Within ML-r2SCAN, monoclinic CaZn6In6Ni3Pd16 [#12] is found to have a plasma frequency ωp of 4.36 eV.

Within ML-r2SCAN, MnAlZnCu15SnAu [P21/c] is found to have a plasma frequency ωp of 5.05 eV.

Within ML-r2SCAN, La2Y5Ni7As6 [R3m] is found to have a plasma frequency ωp of 2.05 eV.

Within ML-r2SCAN, hexagonal Fe6Ga2B [#189] is found to have a plasma frequency ωp of 4.22 eV.

Within ML-r2SCAN, Sc4GaAl [P3m1] is found to have a plasma frequency ωp of 2.25 eV.

Within ML-r2SCAN, In2N [I41/amd] is found to have a plasma frequency ωp of 4.19 eV.

Within ML-r2SCAN, trigonal Ti2Pt9Sn [#164] is found to have a plasma frequency ωp of 1.78 eV.

orthorhombic YNi2Ge [#59] was studied in ML-r2SCAN, where its plasma frequency ωp equals 3.80 eV.

Within ML-r2SCAN, tetragonal LaRh4Zn6 [#121] is found to have a plasma frequency ωp of 2.92 eV.

Within ML-r2SCAN, trigonal Mg3Ni4In2 [#164] is found to have a plasma frequency ωp of 5.40 eV.

Within ML-r2SCAN, Y6Ni2Ru [Immm] is found to have a plasma frequency ωp of 1.69 eV.

Within ML-r2SCAN, tetragonal SrPd2GaBe [#129] is found to have a plasma frequency ωp of 4.93 eV.